Estimates from a network trained on simulations for known or invented materials (not simulated directly):

| compound | space group | method | estimated bandgap energy [eV] |
|---|---|---|---|
| C10H9ClN2O | P-1 | ML-HSE06 | 3.78 |